Surrogate-model predictions

| crystal | method | remark | ideal work of separation [J/m²] |
|---|---|---|---|
| I4/m Ti5Te4(110) on Fm-3m CoSi2(110) | surrogate r2SCAN+rVV10 | - | 1.4 |
| Fm-3m Pd(111) on P63/mmc Ti(10-10) | surrogate r2SCAN+rVV10 | - | 5.5 |
| CuAu(110)/Ir2P(100) | surrogate r2SCAN+rVV10 | - | 3.5 |
| Fd-3m HfMo2(100) on I4/mcm Ta2B(001) | surrogate r2SCAN+rVV10 | - | 4.8 |
| WC(10-10)/V3S(110) | surrogate r2SCAN+rVV10 | - | 4.5 |
| P63/mmc Re(0001) on C2/c Y2SiO5(11-1) | surrogate r2SCAN+rVV10 | this method failed a lab check: work of separation | 1.3 |
| As2Se3(010)/BaPbO3(121) | surrogate r2SCAN+rVV10 | - | 0.7 |
| tetragonal HfO2(101)/Sb2TeSe2(0001) | surrogate r2SCAN+rVV10 | - | 0.3 |